Calculated results with some random noise added

According to approximate HSE06, a pair made of Zr-site La and Zr-site Y (LaZr–YZr) in zircon-type ZrSiO4 has a charge-state transition level (-/2-) referenced to the VBM of 1.4 eV.

According to approximate HSE06, a pair made of a substitutional C dopant and the F interstitial (C_Si–F_i) in diamond cubic Si has a pairing energy (energy released on pairing) for C_Si[0] + F_i[-] ⇌ (C_Si–F_i)[-] of 0.13 eV.

According to approximate r2SCAN, B diffusing interstitially in cuprite Cu2O (singly positive) (remark: The r2SCAN search in the smaller supercell gave a path whose top lies 0.4 eV above this path's highest saddle in that same cell; At the lowest form or the saddle a carrier is only weakly bound, and spreads over much of the supercell; The lowest form's or the saddle's largest moves, in the smaller cell and then in HSE06, add up to over 0.8 Å, so HSE06's value is less sure) has a migration barrier in all three dimensions of 1.32 eV.

According to approximate HSE06, a pair made of Si-site Be and Si-site Mg (BeSi–MgSi) in 4H-SiC has a pairing energy (energy released on pairing) for neutral defects of 0.72 eV.

According to approximate HSE06, a pair made of O-site N and O-site N (NO–NO) in α-quartz SiO2 has a pairing energy (energy released on pairing) for Fermi level at the conduction band minimum of -0.85 eV.

At the approximate HSE06 level, a pair made of O-site S and an O self-interstitial (S_O–O_i) in m-HfO2 (remark: S_O–O_i(+6) has rearranged away from the named sites; S_O–O_i(+6) may not be converged; S_O–O_i(+4) has rearranged away from the named sites) shows a charge-state transition level (6+/4+) under the CBM of 4.1 eV.

According to approximate HSE06, a pair made of Si-site Mg and Si-site Mg (MgSi–MgSi) in β-Si3N4 (remark: Mg_Si–Mg_Si(-4) may not be converged) has a charge-state transition level (3-/4-) referenced to the VBM of 2.82 eV.

According to approximate HSE06, a pair made of Al-site Ga and Al-site Li (GaAl–LiAl) in 2H-AlN has a charge-state transition level (-/2-) referenced to the VBM of 1.82 eV.

According to approximate HSE06, a pair made of Hf-site Sc and Hf-site Ta (ScHf–TaHf) in ZrHfO4 in Pc (compositionally ordered alloy) has a pairing energy (energy released on pairing) for Sc_Hf[-] + Ta_Hf[0] ⇌ (Sc_Hf–Ta_Hf)[-] of 0.08 eV.

At the approximate HSE06 level, a pair made of O-site C and a vacancy on the O sublattice (CO–VO) in alpha-Al2O3 in R-3c shows a pairing energy (energy released on pairing) for neutral defects of 1.86 eV.

At the approximate HSE06 level, a pair made of O-site N and Y-site Si (NO–SiY) in cubic Y2O3 in Ia-3 (remark: N_O–Si_Y(+5) has rearranged away from the named sites; N_O–Si_Y(+5) may not be converged) shows a charge-state transition level (5+/4+) referenced to the VBM of 0.42 eV.

At the approximate r2SCAN level, Co migration by the interstitial mechanism in ZnTe in F-43m (zinc-blende, charge +1, unpaired electrons: 2) (remark: The search reached its limit of time before it had tried every likely hop, so a lower path is likelier than usual) shows a migration barrier in all three dimensions of 1.03 eV.

According to approximate HSE06, Si on Ga's site next to Ti on Ga's site in β-Ga2O3 in C2/m has a charge-state transition level (2+/+) referenced to the VBM of 3.31 eV.

According to approximate HSE06, a sulfur divacancy (VS–VS) in 2H-WS2 in P6_3/mmc has a pairing energy (energy released on pairing) for Fermi level at the valence band maximum of 0.01 eV.

According to approximate HSE06, a pair made of Ga-site Al and an O self-interstitial (Al_Ga–O_i) in ZnGaInO4 in P2/m (compositionally ordered alloy) has a pairing energy (energy released on pairing) for Al_Ga[0] + O_i[2-] ⇌ (Al_Ga–O_i)[2-] of -0.01 eV.

According to approximate HSE06, a pair made of Mo-site W and a vacancy on the S sublattice (WMo–VS) in 2H-MoS2 in P6_3/mmc has a pairing energy (energy released on pairing) for neutral defects of -0.21 eV.

According to approximate HSE06, Pt diffusing interstitially in rhombohedral AlLaO3 (net charge 0) has a migration barrier in all three dimensions of 1.13 eV.

According to approximate HSE06, a pair made of Zr-site Ca and Zr-site Ti (CaZr–TiZr) in monoclinic ZrO2 in P2_1/c has a pairing energy (energy released on pairing) for Ca_Zr[2-] + Ti_Zr[0] ⇌ (Ca_Zr–Ti_Zr)[2-] of 0.14 eV.

According to approximate r2SCAN, S diffusing interstitially in zincblende GaP (net charge 0) has a migration barrier in all three dimensions of 0.2 eV.

According to approximate r2SCAN, B diffusing interstitially in fluorite-type CaF2 (singly negative, unpaired electrons: 2) has a migration barrier in all three dimensions of 1.18 eV.